Estimated by a model fitted to DFT

4H-SiC, V_C-mediated In_C diffusion, charge state +1; ML-hybrid DFT (HSE06); migration barrier: 6.57 eV
monoclinic HfO2 (P21/c), nearest-neighbor F_O–Fe_Hf pair; estimated hybrid DFT (HSE06) (remark: shallow levels aren't counted); (1+/0) donor level above the valence band: 0.81 eV
ZrSiO4 (I41/amd), nearest-neighbor As_O–Mo_Si pair; surrogate hybrid DFT (HSE06) (remark: shallow levels aren't counted); (1+/0) donor level above the valence band: 3.75 eV
wurtzite AlN, nearest-neighbor Mg_Al–C_i pair; ML-hybrid DFT (HSE06) (remark: shallow levels aren't counted); (1+/0) donor level above the valence band: 2.23 eV